Approximate values from a learned model (not simulated directly):

Within ML-r2SCAN, Ir3B2 [P4/mbm] is found to have a room-temperature resistivity of 23.0 μΩ·cm.

The (001) surface of cadmium tin diarsenide (CdSnAs2) [I-42d] (from the bulk band edges) was studied in ML-r²SCAN+rVV10, where its ionization potential equals 5.00 eV.

Within ML-r²SCAN+rVV10 with HSE06 band edges, the Ag (110)/ML WS2 junction (remark: this method failed a lab check) is found to have an electron injection barrier of 0.39 eV.

CsAu3S2 [P-3m1] was studied in ML-r²SCAN+rVV10, where its electron band mass equals 0.40 m₀.

a-As30Te24S46 was studied in ML-HSE06 (remark: a learned potential made the glass), where its estimated band gap E_g excluding band-tail states equals 1.96 eV.

Within ML-r²SCAN+D3, a-Ge20Si15Te65 (remark: a learned potential made the glass) is found to have an energy of formation (E_form) of 0.05 eV atom⁻¹.

Within ML-HSE06, Na2Li2TeSe [P4mm] is found to have an estimated band-gap energy of 3.20 eV.

Within ML-HSEsol, InGaSb2 [P-4m2] (remark: without LO-TO splitting) is found to have a top zone-centre optical mode of 212 cm-1.

Within ML-r²SCAN+rVV10, amorphous 72ZrO2·28TeO2 (remark: a learned potential made the glass) is found to have a mass density (ρ) of 5.40 g/cm³.

The (20-1) surface of V2Sn2TeMoSe5 [C2/m] was studied in ML-RPBE, where its adsorption energy of CO calculated with the RPBE functional equals -0.41 eV.

Within ML-r2SCAN, NiCaCr4S8 [F-43m] is found to have a formation energy per atom of -1.09 eV atom⁻¹.

amorphous Se62Y38 oxynitride with 19% N was studied in ML-r2SCAN (remark: a learned potential made the glass), where its estimated E_g (with band tails) equals 2.74 eV.